Ti₂Ni₇Pd₇ICl₄₇ (space group P2/m, #10) by ML-r2SCAN+U+rVV10 -> hole effective mass m_h* 5.4 m_0